Output of a DFT surrogate for known or invented materials:

Crystal; Symmetry; Theory; Remark; Highest phonon wavenumber at q = 0 (without LO–TO splitting) [1/cm]
RaMn(AsO4)2; P21/m; ML-r²SCAN+U; without LO-TO splitting; 945
Cu2MgSnTe4; I-4; ML-r²SCAN+rVV10; without LO-TO splitting; 256